{"formula": "CdBeS2", "sg": "P21", "xc": "ML-r2SCAN", "hole mass [m0]": 1.02}